Estimates, from a fitted model

# ML-estimated band-gap energy [electron volts]; ML-estimated polycrystalline bulk modulus [GPa]; ML-estimated θ_D [kelvin]; ML-estimated atomic volume [Å³ per atom]; ML-estimated dielectric constant
Sr2Ni0.39Zn0.61TeO6 is 3.9, 134, 389, 12.60, 14.1
CaMg1.9Zn0.1N2 is 3.2, 106, 644, 13.23, 15.5
Bi1.96Sb0.04MgSe4 is 0.61, 44.6, 193, 26.9, 76
LaTeBr is 1.9, 44.3, 201, 31.6, 15.2
Sb3B3Ir is 0.8, 125, 370, 16.38, 19.9
Cs2Te4HgSn (space group I-42m) is 1.1, 14.9, 114, 38.9, 10.7
Zn0.9Cd0.1S is 3.4, 75, 325, 20.3, 8.4
HgNaPSe4 is 2.3, 23.8, 154, 26.6, 12.5